In8V7SbO32 (space group P1); ML-DFT-r2SCAN; E_form: -2.2 eV/atom
Fm3̄m aluminum(111) on I4̄2d copper gallium diselenide (103); ML-r²SCAN+rVV10 (remark: this method failed a lab check); work of separation (WoS): 1.0 J m⁻²
(331) Ga₂Co₆B surface (space group Fm3̄m); ML-BEEF-vdW, on RPBE's structures; E_ads(H) from BEEF-vdW: -0.6 eV
CaLi₈SrSb₄ (space group R3̄m); ML-r²SCAN+rVV10; electron effective mass: 0.4 m_e